Estimated by a model fitted to DFT

{"compound": "theta-Al2O3", "space_group": "C2/m", "system": "C on O's site next to a vacancy of O", "method": "ML-HSE06", "remark": "shallow levels aren't counted", "transition level above valence band (+6/+5) [eV]": 0.53}
{"compound": "monoclinic HfO2", "space_group": "P21/c", "system": "Ti on Hf's site next to interstitial H", "method": "ML-estimated HSE06", "remark": "shallow levels aren't counted", "transition level above valence band (+1/0) [eV]": 3.36}
{"compound": "wurtzite GaN", "space_group": "#186", "system": "V_Ga-Sr_Ga complex", "method": "ML-HSE06", "remark": "shallow levels aren't counted", "transition level above valence band (+2/+1) [eV]": 0.35}
{"compound": "h-BN", "space_group": "#194", "system": "As_B-Al_B complex", "method": "ML-predicted HSE06", "binding energy (positive if they attract) (Al_B(0) + As_B(+2) → Al_B–As_B(+2)) [eV]": 0.21}